Neural-network predictions for real and hypothetical materials (not simulated directly)

formula; method; remark; electron barrier [eV]
phosphorene monolayer/Ir(111); ML-r2SCAN+rVV10 with HSE06 band edges; this method failed a lab check; 0.39